Estimates for ideal, clean interfaces

estimated r2SCAN+rVV10 run on cubic Co2MnGa(110)/cubic ScAl3(110) stack finished: interface separation energy = 3.68 J m⁻²
estimated r2SCAN+rVV10 run on P63/mmc Ti2AlN(0001) on P6222 TaGe2(10-11) finished: interface separation energy = 4.1 J m⁻²
estimated r2SCAN+rVV10 run on tetragonal CrO2(100)/tetragonal RuO2(101) stack finished: interface separation energy = 1.26 J m⁻²
estimated r2SCAN+rVV10 run on cubic SiC2N4(110)/cubic Rb2PtCl6(110) stack finished: interface separation energy = 0.53 J m⁻²